Estimated by a model fitted to DFT

1. corundum (Al2O3), As occupying one O site and substitutional Ca on the Al site side by side: ML-estimated HSE06 (remark: shallow levels aren't counted) transition level above valence band (+5/+4) 0.15 eV
2. monoclinic HfO2, Mg on Hf's site next to interstitial O: estimated HSE06 (remark: shallow levels aren't counted) thermodynamic charge transition level (-2/-4) from the valence band 3.04 eV
3. Hf0.5Zr0.5O2 in hafnia's polar orthorhombic form, with Hf and Zr in alternate (001) planes, As in place of one Hf atom next to substitutional W on the Zr sublattice: ML-HSE06 (remark: shallow levels aren't counted) +1/0 charge-state transition energy above the VBM 3.28 eV